{"compound": "RbBeF3", "space_group": "#19", "method": "ML-HSE", "high-frequency relative permittivity": 1.86}
{"compound": "SrAlH5", "space_group": "#62", "method": "ML-HSE", "high-frequency relative permittivity": 3.98}
{"compound": "Rb8BaIn6TiS16", "space_group": "#10", "method": "ML-r²SCAN", "high-frequency dielectric constant ε∞ (r2SCAN)": 4.64}
{"compound": "In2(TeO3)3", "space_group": "#62", "method": "ML-r²SCAN", "high-frequency relative permittivity": 4.32}
{"compound": "La3In3Cu4P2S12", "space_group": "Pnc2", "method": "ML-r²SCAN", "high-frequency relative permittivity": 7.76}
{"compound": "thoreaulite (SnTa2O6)", "method": "ML-r²SCAN", "high-frequency dielectric constant ε∞ (r2SCAN)": 5.58}
{"compound": "Cu6TaNbTe8", "space_group": "#115", "method": "ML-r²SCAN and r²SCAN+rVV10", "high-frequency relative permittivity": 9.0}
{"compound": "rubidium dichromate", "space_group": "#15", "method": "ML-HSE", "high-frequency relative permittivity": 2.66}